Machine-learning estimates, not calculations

According to surrogate HSE06, the Mg_C–V_C complex [-2] in SiC [F-43m] (3C) has a migration energy of 4.6 eV. According to ML-predicted HSE06, the nearest-neighbour configuration of Fe substituting for Al and an interstitial H atom in θ-Al2O3 [C2/m] (remark: shallow levels aren't counted) has a distance of the +1/0 level below the conduction band of 3.81 eV. According to ML-estimated HSE06, one La atom in place of a host Hf atom paired with a single As atom replacing Hf at nearest-neighbour distance in polar orthorhombic HfO2 (remark: shallow levels aren't counted) has a 0/-2 thermodynamic level (from VBM) of 3.58 eV. At the ML-predicted HSE06 level, a nearest-neighbor pair of interstitial chlorine and a chlorine atom occupying a nitrogen site in wurtzite GaN shows a E_B (neutral) of 1.76 eV. At the estimated HSE06 level, the N-on-O substitution and substitutional Fe on the Zr site on neighbouring sites in m-ZrO2 shows a complex binding energy, Fe_Zr(-2) + N_O(-1) → Fe_Zr–N_O(-3) of -0.53 eV. According to estimated r2SCAN, the +3 state of Lu atom at an interstitial site in BN (zinc-blende) has a diffusion barrier of 2.58 eV. According to estimated HSE06, the Sr_Hf-Be_i complex in HfZrO4 [Pc] (an ordered alloy) has a stabilization energy of the pair in Sr_Hf(-2) + Be_i(0) → Sr_Hf–Be_i(-2) of 0.43 eV. At the estimated r2SCAN level, vacancy-mediated As diffusion in Ga2O3 [C2/m] (β-phase, on O's site, paired with a vacancy of O, charge -1) shows a migration barrier of 3.71 eV. According to ML-predicted HSE06, the nearest-neighbour pair of a single O atom replacing Si and the P-on-Si substitution in quartz (SiO2) [P3221] has a fixed-charge binding energy (q = 0) of 1.83 eV. At the surrogate HSE06 hybrid DFT level, a defect pair of an interstitial H atom and an interstitial vanadium atom in anatase titanium dioxide [No. 141] (remark: shallow levels aren't counted) shows a (+3/+2) charge transition level above the VBM of 2.98 eV. According to estimated HSE06, the 1NN complex of the Al monovacancy with Sn occupying one Al site in wurtzite AlN has an association energy for Sn_Al(+1) + v_Al(-1) → Sn_Al–v_Al(0) of 1.05 eV. According to ML-predicted HSE06, Na on Si's site next to P on Si's site in silicon has a complex binding energy for total charge +1 of 0.9 eV. At the ML-estimated HSE06 level, a complex of As occupying one O site and the P_O substitutional defect at nearest-neighbour separation in B1 MgO shows a binding energy (positive if they attract) (As_O(+2) + P_O(+3) → As_O–P_O(+5)) of 0.97 eV.